Surrogate-model predictions

ZrIr3(100) (Pm-3m)/HfH2(101) (I4/mmm)
functional: ML-estimated r2SCAN+rVV10
work of separation: 4.6 J/m²

Hf3Te2(001) (I4/mmm)/Zn(0001) (P6_3/mmc)
functional: ML-estimated r2SCAN+rVV10
work of separation: 0.5 J/m²

HfH2(101) (I4/mmm)/NdZn(110) (Pm-3m)
functional: ML-estimated r2SCAN+rVV10
work of separation: 1.9 J/m²

Al(100) (Fm-3m)/Pd3S(001) (Cmcm)
functional: ML-estimated r2SCAN+rVV10
work of separation: 3.4 J/m²

Fm-3m Au(110) on P42/n Nb3Si(110)
functional: ML-estimated r2SCAN+rVV10
work of separation: 3.8 J/m²

TaON(100) (P2_1/c)/B(01-12) (R-3m)
functional: ML-estimated r2SCAN+rVV10
work of separation: 2.9 J/m²

Er(0001) (P6_3/mmc)/RuGa2(001) (Fddd)
functional: ML-estimated r2SCAN+rVV10
remark: this method failed a lab check: work of separation
work of separation: 3.5 J/m²

Al(001) on HfO2(001) (baddeleyite structure)
functional: ML-estimated r2SCAN+rVV10
remark: this method failed a lab check: a work of adhesion's change between two substrates
work of separation: 1.3 J/m²

MoN(11-20) (P6_3mc)/SrTl(110) (Pm-3m)
functional: ML-estimated r2SCAN+rVV10
work of separation: 2 J/m²

ScSe(100) (Fm-3m)/As(0001) (R-3m)
functional: ML-estimated r2SCAN+rVV10
work of separation: 0.6 J/m²

Hf(10-10) (P6_3/mmc)/TiSb2(110) (I4/mcm)
functional: ML-estimated r2SCAN+rVV10
work of separation: 3.1 J/m²

FePt(100) (P4/mmm)/YSi2(10-11) (P6/mmm)
functional: ML-estimated r2SCAN+rVV10
work of separation: 3.6 J/m²

P-6m2 WC(10-10) on Pnma CaH2(001)
functional: ML-estimated r2SCAN+rVV10
remark: this method failed a lab check: work of separation
work of separation: 1.5 J/m²

Pnma PtGe(001) on P63mc InN(10-10)
functional: ML-estimated r2SCAN+rVV10
remark: this method failed a lab check: work of separation
work of separation: 2.9 J/m²

Si(100) (Fd-3m)/UO3(100) (Pm-3m)
functional: ML-estimated r2SCAN+rVV10
work of separation: 1.6 J/m²

interface between Pd(001) and Ti-terminated 312 MAX-type Ti3SiC2(0001)
functional: ML-estimated r2SCAN+rVV10
remark: this method has passed no lab check, and failed one on pairs that react
work of separation: 5.8 J/m²